ML-HSE06 with spin–orbit coupling predicts that the interface of Ge₀.₄₃₇₅Si₀.₅₆₂₅ with Ge₀.₂₁₈₇₅Si₀.₇₈₁₂₅ on Si₀.₅Ge₀.₅(001) (remark: this method failed a lab check) has a VBM of Si₀.₅₆₂₅Ge₀.₄₃₇₅ relative to Si₀.₇₈₁₂₅Ge₀.₂₁₈₇₅ of 0.1 eV.

ML-r2SCAN gives a (0001)-oriented surface of Cs₃Lu₃SnO₈ [P6₃/m] an ionization potential (IP) of 2.0 eV.

ML-r²SCAN with hybrid band edges gives Si with an a-Ta₀.₉Nb₀.₁O₂.₃₅ overlayer (remark: a learned potential made the glass; this method failed a lab check) a CBM of Ta₀.₉Nb₀.₁O₂.₃₅ relative to Si of 0.5 eV.

ML-r2SCAN gives a (118)-oriented surface of HfSc₂Ti₂Mn₃N₇ [P-4m2] a γ_surf of 1.6 J m⁻².

ML-r²SCAN+rVV10 with HSE06 band edges predicts that the tetragonal BaHBr(001)/tetragonal HgCdTe₂(001) [zincblende (100)] interface has a VBM of BaHBr relative to HgCdTe₂ of -1.3 eV.

ML-r²SCAN+rVV10 gives a stack of two Sr₂N monolayers (remark: this method failed a lab check) a work of separation of 0.47 J m⁻².

ML-r²SCAN with HSE06 band edges predicts that interstitial As in BAs [F-43m] (in the growth that favours it most) (remark: further charges may be stable) has a formation energy ΔEf with the Fermi level at the center of the bandgap of 7.8 eV.

ML-r2SCAN predicts that MoSe₂O₇ [P-1] has a me* of 3 m0.

ML-r²SCAN+D4 predicts that a (20-1)-oriented surface of Ge₂SiC₃ [C2/m] has a γ_surf of 2.1 J m⁻².

ML-r²SCAN, quasi-harmonic to first order predicts that Ga₁₆Nb₁₅Te [I-43m] has a mean linear thermal expansion coefficient at 300 K from r2SCAN of 9 ppm/°C.

ML-r2SCAN gives Ti6Co7Al16 [P4/mmm] a plasma energy of 2.1 eV.

ML-r²SCAN+rVV10 with HSE06 band edges gives a monoclinic NbAs₂(001) contact on tetragonal BaZrN₂(001) (remark: this method failed a lab check) an n-type barrier height of 0.2 eV.

ML-r2SCAN predicts that YCo on amorphous HfO2 (remark: a learned potential made the glass; this method failed a lab check) has an effective workfunction Φ_eff of 3.3 eV.

ML-r2SCAN predicts that a-Al₂O₃ with a Ni₃Mg overlayer (remark: a learned potential made the glass) has a work per unit area to separate the interface without relaxation of 1.9 J m⁻².

ML-r2SCAN gives a-ZrO₂ with a crystalline HfTiN₂ overlayer (remark: a learned potential made the glass) a work per unit area to separate the interface without relaxation of 2.6 J m⁻².

ML-r2SCAN gives Sn3Sc on amorphous SiO2 (remark: a learned potential made the glass) a work per unit area to separate the interface without relaxation of 0.3 J m⁻².